Surrogate-model predictions (not calculations)

Ca5Co5Pu8 (Pmma)
functional: ML-r²SCAN
second-order elastic constant C11: 66 GPa

Cr3Pt (I4/mmm)
functional: ML-r²SCAN
second-order elastic constant C11: 235 GPa

CoCl2·6H2O (C2/m)
functional: ML-r2SCAN+U
second-order elastic constant C11: 37 GPa

AgRh3Sr4 (Pmm2)
functional: ML-r²SCAN
second-order elastic constant C11: 70 GPa

AlGa4Y2Zn3 (P-4m2)
functional: ML-r²SCAN
second-order elastic constant C11: 138 GPa

Sc4C2SeS (P-6m2)
functional: ML-r²SCAN
second-order elastic constant C11: 251 GPa

Ga2Mg8Ru (C2/m)
functional: ML-r²SCAN
second-order elastic constant C11: 92 GPa

MnNi6Pt (P4/mmm)
functional: ML-r²SCAN
second-order elastic constant C11: 290 GPa

Mg2V3Cr3O18 (Cc)
functional: ML-r²SCAN
second-order elastic constant C11: 96 GPa

Pr2Mg2O5 (Pbam)
functional: ML-r²SCAN
second-order elastic constant C11: 221 GPa

FeGa4Y5 (P4/mmm)
functional: ML-r²SCAN
second-order elastic constant C11: 92 GPa

Au8Ca3Mg5Y3 (Cmm2)
functional: ML-r²SCAN
second-order elastic constant C11: 94 GPa